silicon hafnium boron oxynitride glass (Si0.45Hf0.45B0.1O0.78N0.78); ML-r²SCAN (remark: a learned potential made the glass); static relative permittivity: 13.1
Al4GeC4 (space group P63mc, hexagonal), N substituting for C; ML-r2SCAN with HSE06 band edges (remark: further charges may be stable); ε(+/0) − E_v: 1.81 eV
Rh2Y2Si (space group Immm, orthorhombic); ML-r²SCAN; E_form: -0.97 eV per atom
Hf3TaN (space group P6/mmm), (11-21) surface; ML-r²SCAN; work function: 3.75 eV